Values estimated by a neural network for materials that may not exist (not calculations)

When Mg2TiPd9 (space group P4/mmm) is calculated with ML-r2SCAN, the intrinsic resistivity at 300 K is 23.0 μΩ-cm. When Ta3Mo4 (space group R-3m) is calculated with ML-r2SCAN, the ωp is 6.55 eV. We ran ML-r2SCAN with HSE06 band edges on O-site C in yttrium oxyfluoride (space group No. 14) (in the growth that favours it most) (remark: further charges may be stable) and found that its formation energy (EF = Eg/2) is 4.08 eV. We ran ML-r2SCAN on CaY4Mg8Ga12Ag6 (space group No. 229) and found that its intrinsic resistivity at 300 K is 28.1 μΩ-cm.